Learned estimates of DFT results for materials that may not exist:

PtAg3 in Pmmn, (001) facet by ML-r²SCAN → work function Φ 4.62 eV
CrTaFeCoAs2 in P2_1/m, (100) facet by ML-r²SCAN → work function Φ 4.14 eV
Na3Pu3SnS8 in R-3m, (10-14) surface by ML-r²SCAN → work function Φ 4.44 eV
Co8In in R-3, (11-23) facet by ML-r²SCAN → work function Φ 4.60 eV